Surrogate-model predictions (not simulated directly):

According to ML-r2SCAN+rVV10, tetragonal Fr2Rb5O2Br3 (space group #139) has an estimated Eg of 0.95 eV.

According to ML-r2SCAN, the (1 1 0) facet of cubic ZnW2O7 (space group #205) has an ionization potential (IP) of 8.76 eV.

According to ML-r2SCAN+rVV10 with HSE06 band edges, NiAl(110) bonded to wurtzite-structured ZnO(11−20) has an electron Schottky barrier of -0.07 eV.

At the ML-PBEsol level, the (2 0 1) facet of orthorhombic Sc4Se3O (space group #65) shows a work function φ of 2.93 eV.

At the ML-r2SCAN+rVV10 level, the TaMn2Te3 homobilayer (remark: this method failed a lab check) shows a work of separation W_sep of 0.333 J/m2.

According to ML-r2SCAN, monoclinic Ba2Ni2In3 (space group #12) has an enthalpy of formation of -0.32 eV per atom.

At the ML model of the study of a defect (r2SCAN+rVV10, against HSE06's band edges) level, F(Te) in tetragonal CdZnTe2 (space group #122) (remark: further charges may be stable) shows a defect formation energy (DFE) with EF at the center of the band gap, under defect-favoring growth conditions of 1.61 eV.

At the ML-r2SCAN on a learned potential's paths level, V migration by the vacancy mechanism in Al3V4Ni6Ge (space group Pm-3n) (path: the easiest) shows a migration energy ΔEm of 1.25 eV.

At the ML model of a learned potential level, As51Sb14Se35 glass shows a ρ of 4.69 g/cm3.

At the ML-HSE06 level, orthorhombic cobalt oxyfluoride (space group #31) shows an estimated Eg of 2.64 eV.

At the ML-r2SCAN level, 53.4HfO2·20.9ZrO2·20.9SiO2·4.7Al2O3 glass (remark: a learned potential made the glass) shows a static dielectric constant of 15.0.

At the ML-r2SCAN+rVV10 level, 74SiO2·26TiO2 glass (remark: a learned potential made the glass) shows a formation energy of -3.03 eV per atom.

At the ML-HSE06 level, monoclinic Ca5VO6 (space group #12) shows a high-frequency dielectric constant ε∞ of 3.62.

At the ML-r2SCAN level, Ni4B3 on InP(100) shows an interfacial energy γ of 1.07 J/m2.

According to ML-r2SCAN, Y2AgGa3 (space group Cm) has a free-carrier plasma frequency of 3.38 eV.

At the ML-r2SCAN level, 62.3ZnO·9.3Ga2O3·14.2ZrO2·14.2WO3 glass (remark: a learned potential made the glass) shows a static dielectric constant of 14.9.

According to ML-r2SCAN with HSE06's shift, Al0.64La0.15Si0.11Hf0.1O1.248N0.238 glass (remark: a learned potential made the glass; this method failed a lab check) has an estimated Eg (Tauc) of 5.06 eV.

At the ML-r2SCAN+rVV10 level, the (0001) facet of trigonal NiHfN2 (space group #156) shows a specific surface energy of 1.65 J/m2.

At the ML-r2SCAN+rVV10 level, 79.1TiO2·9.9Nb2O5·11ZnO glass (remark: a learned potential made the glass) shows a modulus of elasticity in tension of 111 GPa.

According to ML-r2SCAN+rVV10, monoclinic La4CoCu3 (space group #6) has a shear modulus μ of 12.9 GPa.

At the ML-r2SCAN+rVV10 level, cubic CdS(100) on an orthorhombic inverse perovskite Sr3SiO(010) substrate (remark: this method failed a lab check) shows a W_sep of 1.58 J/m2.

At the ML-r2SCAN+rVV10 level, amorphous Y53Si37N10 at 2.681 g/cm³ (remark: a learned potential made the glass) shows a modulus of elasticity in tension of 101 GPa.

According to ML-r2SCAN with HSE06's shift, 57.5Ta2O5·29.9SiO2·12.6SrO glass (remark: a learned potential made the glass; this method failed a lab check) has an estimated Eg (Tauc) of 4.81 eV.

At the ML model of the study of a defect (r2SCAN+rVV10, against HSE06's band edges) level, S(Cl) in trigonal RbPbYCl6 (space group #163) (remark: further charges may be stable) shows a defect formation energy (DFE) with EF at the center of the band gap, under defect-favoring growth conditions of 1.06 eV.

According to ML-r2SCAN, triclinic BaSc5Al4P4Pd9 (space group #1) has a B0 of 115 GPa.

At the ML-r2SCAN level, amorphous SiO2/HfO2 with a mixed-oxide dipole layer (50% Al, 50% Ta, 10.9×10¹⁴ cations/cm²) (remark: a learned potential made the glass; this method failed a lab check; the HfO2 is largely crystalline) shows a ΔVt of 0.065 V.

At the ML-HSE06 level, rhombohedral Sc4SeS2 (space group #166) shows an estimated Eg of 0.00 eV.

At the ML-r2SCAN+D3 level, Ge10Si21Sb7Te33S29 glass (remark: a learned potential made the glass) shows a formation energy of -0.24 eV per atom.

According to ML-r2SCAN+rVV10, P63mc GaN(11-20) on F-43m HoNiSb(110), fit 3 (remark: this method failed a lab check) has a W_sep of 1.74 J/m2.

At the ML-r2SCAN level, a dilute Re solute in hexagonal hafnium (space group #191) shows a ΔH_sol (elemental solute reference) of 0.80 eV.

According to ML-r2SCAN, cubic YHfCoPt (space group #216) has an estimated Eg of 0.00 eV.

According to ML-HSE06, rhombohedral SrCaNi4P2O12 (space group #148) has an estimated Eg of 1.15 eV.